Predictions of a model fitted to DFT (not first-principles results)

Tm2Ni3Si5 (Ibam, orthorhombic) by ML-r²SCAN => resistivity at 300 K 22.5 μΩ cm
Zr3Ru3Fe (Cmcm, orthorhombic) by ML-r²SCAN => resistivity at 300 K 68 μΩ cm
Ga2TaO3 (Pm, monoclinic) by ML-r²SCAN => resistivity at 300 K 26.2 μΩ cm
HfTi5Ga6 (Immm, orthorhombic) by ML-GGA-PBEsol => resistivity at 300 K 21.1 μΩ cm
Sr2Sn3SbPt2 (Cmcm, orthorhombic) by ML-r²SCAN => resistivity at 300 K 31.9 μΩ cm
La3AlGe (C2/m, monoclinic) by ML-r²SCAN => resistivity at 300 K 193 μΩ cm
La4Si3GeB8Rh8 (P2_1, monoclinic) by ML-r²SCAN => resistivity at 300 K 67 μΩ cm
PmAg4Cd (I-43m, cubic) by ML-r²SCAN => resistivity at 300 K 28.5 μΩ cm
LuMgHg2 (Fm-3m, cubic) by ML-r²SCAN => resistivity at 300 K 10.3 μΩ cm
GeNiGa2 (Cmcm) by ML-r²SCAN => resistivity at 300 K 19.3 μΩ cm
Sc9Co4Ga3 (P4/mmm) by ML-r²SCAN => resistivity at 300 K 59 μΩ cm
ZrCr2As4 (P-6m2) by ML-GGA-PBEsol => resistivity at 300 K 81 μΩ cm
Ca5Ru3Al2 (I2_13, cubic) by ML-r²SCAN => resistivity at 300 K 67 μΩ cm
MoZrSe (P2_13, cubic) by ML-r²SCAN => resistivity at 300 K 65 μΩ cm
Sc5TaS4 (Immm, orthorhombic) by ML-r²SCAN => resistivity at 300 K 60 μΩ cm
BaRhSb (P2_1/c, monoclinic) by ML-r²SCAN => resistivity at 300 K 111 μΩ cm
Sc7In2Se4S3 (I4/mmm, tetragonal) by ML-r²SCAN => resistivity at 300 K 52 μΩ cm
HfGeSe (P4/nmm, tetragonal) by ML-PBEsol + spin-orbit coupling => resistivity at 300 K 21.2 μΩ cm
Al5In2 (Ibam, orthorhombic) by ML-r²SCAN => resistivity at 300 K 8.4 μΩ cm
InTi2N3 (Immm, orthorhombic) by ML-r²SCAN => resistivity at 300 K 54 μΩ cm
Ca3PtZn8 (R-3m) by ML-r²SCAN => resistivity at 300 K 23.5 μΩ cm
AuAg2Hf (Fm-3m) by ML-r²SCAN => resistivity at 300 K 23.0 μΩ cm
Ba3SrGa (C2/m, monoclinic) by ML-r²SCAN => resistivity at 300 K 136 μΩ cm
Ni6SnGe2 (P-1, triclinic) by ML-r²SCAN => resistivity at 300 K 20.6 μΩ cm